Values estimated by a neural network for real and hypothetical materials (not first-principles results):

[ML-r2SCAN+rVV10 with HSE06 band edges] I4_1/amd Sn(100) deposited on F-43m BeSe(100) (remark: this method failed a lab check): Ec − EF at the interface = 1.98 eV
[ML-r2SCAN+rVV10 with HSE06 band edges] R3m NiS(11-20) deposited on I4_1/a SrMoO4(001) (remark: this method failed a lab check): Ec − EF at the interface = 1.71 eV
[ML-r2SCAN+rVV10 with HSE06 band edges] Fm-3m Ag(111) deposited on P4_2/mmc PtS(101) (remark: this method failed a lab check): Ec − EF at the interface = 0.76 eV
[ML-r2SCAN+rVV10 with HSE06 band edges] Fm-3m LaSb(100) deposited on I4_1/a SrWO4(001) (remark: this method failed a lab check): Ec − EF at the interface = 1.04 eV
[ML-r2SCAN+rVV10 with HSE06 band edges] Fm-3m ZrB12(110) deposited on R-3m RbLaO2(0001) (remark: this method failed a lab check): Ec − EF at the interface = 4.20 eV
[ML-r2SCAN+rVV10 with HSE06 band edges] Fm-3m Cu(110) deposited on Pmc2_1 AlGaN2(100) [wurtzite (11-20)] (remark: this method failed a lab check): Ec − EF at the interface = 2.06 eV
[ML-r2SCAN+rVV10 with HSE06 band edges] Fm-3m TaN(100) deposited on P6_3/mmc MgMoN2(10-12) (remark: this method failed a lab check): Ec − EF at the interface = 1.25 eV
[ML-r2SCAN+rVV10 with HSE06 band edges] Fm-3m Ca(110) deposited on P4/nmm AcOBr(001) (remark: this method failed a lab check): Ec − EF at the interface = 0.39 eV
[ML-r2SCAN+rVV10 with HSE06 band edges] P6_3/mmc Ru(10-10) deposited on Immm Rb2PtS2(011) (remark: this method failed a lab check): Ec − EF at the interface = 0.50 eV
[ML-r2SCAN+rVV10 with HSE06 band edges] Fd-3m LiZn(100) deposited on R-3m SrZrN2(10-14) (remark: this method failed a lab check): Ec − EF at the interface = -0.16 eV
[ML-r2SCAN+rVV10 with HSE06 band edges] P6_3/mmc CuS(0001) deposited on P-3m1 CaZn2As2(0001) (remark: this method failed a lab check): Ec − EF at the interface = 0.80 eV
[ML-r2SCAN+rVV10 with HSE06 band edges] P63/mmc VP(10-10) on P41212 SiO2(101) (remark: this method failed a lab check): Ec − EF at the interface = 2.96 eV